Estimates, from a fitted model

For each compound: ML-estimated bandgap [electron volts]; ML-estimated relative permittivity; ML-estimated enthalpy of formation [eV/atom]
Pb0.4Cd0.207Ca0.093Sr0.3MoO4, 3.25 15.9 -2.1
Cs3Sb1.8Bi0.2Cl9, 2.87 11.7 -1.6
CsCeCuSe3, 1.41 12.2 -1.5
Sn1.8Ge1.2S4, 2.01 17.9 -0.45
CrGdHO5, 2.69 10.9 -2.3
Zn0.6Mg0.4Ga2O4, 4.67 9.7 -2.3
YLuS3, 2.54 17.0 -2.3
NiBa2B2O6 (C2/m), 3.91 9.9 -2.7
Be4Sb3, 0.66 21.3 -0.03
ErPI8, 2.12 6.1 -0.64
SrLa4O7, 5.20 26.1 -3.6
BiBaCs, 0.75 13.4 -0.9
In2Ge2Pb2O9, 3.21 21.9 -1.7
Ni3I2O2, 2.12 7.4 -0.79
CoN1.25Si0.08, 0.95 16.3 -0.04
Ga3SbSe3 (Cm), 1.31 12.8 -0.63
GaAs0.13Sb0.87, 0.64 15.7 -0.23
Ga7Sb3P4, 1.47 13.6 -0.37
Si0.8Ge0.2O2, 7.33 5.1 -2.9
KBaAsS4, 2.93 9.8 -1.2
Sb2O6S0.97Se0.03, 4.08 17.0 -1.5
Se0.45Sb2S2.55, 1.48 88 -0.28
Mg0.08Zn0.92Sc2Se4, 1.50 14.6 -1.6
TlCaF3, 5.49 13.9 -3.2
CsNd2Ag3Te2.5S2.5, 1.73 14.5 -1.2
Sn0.7Ge0.3O, 1.39 16.9 -1.5
LiCo0.1Mn1.9O4, 1.25 12.7 -2.1
Rb0.12K1.88SiF6, 9.59 5.4 -3.4
Ca2N2Pt, 0.83 18.0 -0.8
KPr(WO4)2, 4.19 12.6 -2.7
TiLi2SO6, 3.80 12.0 -2.4
Na0.99Cs0.01SmP2S6, 2.61 11.5 -1.1